| crystal | space group | case | method | remark | result |
|---|---|---|---|---|---|
| As2 S6 Sr3 | P2_1/c, No. 14 | neutral S vacancy (V_S), S-rich | ML-r2SCAN meta-GGA | - | energy of formation 1.46 eV |
| Cu2 Mo1 O4 | C2/c, No. 15 | - | ML-HSE06 hybrid DFT | - | ε_∞ 6.33 |
| Be1 Ge1 Li2 S4 | C222_1, No. 20 | - | ML-r2SCAN meta-GGA | - | isotopically pure average lattice thermal conductivity at 300 K (r2SCAN, BTE) 7.7 W/(m·K) |
| O6 Re1 S1 Se1 | P-1, No. 2 | - | ML-HSE06 hybrid DFT | - | ε_∞ 3.61 |
| C8H17NO8 | P-1, No. 2 | (-111) slab | ML-r2SCAN+rVV10 | - | E_surf 0.23 J/m2 |
| PbTiO3/KNb0.75Ta0.25O3 heterojunction, pseudomorphic on CaSnO3(001) | - | - | an ML model of a dielectric-dependent hybrid + spin-orbit coupling | this method failed a lab check | valence band lineup (PbTiO3 measured from KTa0.25Nb0.75O3) 1.16 eV |
| Tl2In9Si2Ir9S32 | P-1 | - | ML-r2SCAN meta-GGA | - | G-modulus 26.2 GPa |
| glassy antimony-tellurium-selenium (19 at.% Sb, 55 at.% Te and 26 at.% Se) | - | - | ML-r2SCAN+D3 | a learned potential made the glass | ΔE_f 0.01 eV per atom |
| magnesium gallate (MgGa2O4) | P2_1/c, No. 14 | antisite Ga on the Mg sublattice (Ga_Mg) | ML-HSE06 hybrid DFT | further charges may be stable | (+/0) donor level above the valence band 4.59 eV |
| dicobalt boride (Co2B) | P-3m1, No. 164 | (20-21) slab | ML-r2SCAN+rVV10 | - | E_surf 2.92 J/m2 |
| FrK2PtO2 | Pnnm | - | ML-r2SCAN meta-GGA | - | ε_∞ 4.01 |
| Nb1 Ru4 Ti3 | Pmmm, No. 47 | (103) slab | ML-r2SCAN meta-GGA | - | E_surf 2.80 J/m2 |